Estimated by a model fitted to DFT

Sn in interstitial configuration, q = +1 in Si (diamond-cubic) was studied in ML-estimated r2SCAN, where its diffusion barrier equals 1.12 eV.
Within ML-predicted HSE06, the +3 state of mobile interstitial Mo in ZrO2 (P21/c) (monoclinic) is found to have a rate-limiting migration barrier of 2.43 eV.
Diffusing Pt interstitials in charge state +2 in rutile GeO2 was studied in ML-predicted HSE06, where its migration enthalpy equals 1.32 eV.
Ge on the Zn site paired with a Zn vacancy [-2] in zinc-blende ZnS was studied in ML-r2SCAN, where its diffusion barrier equals 1.62 eV.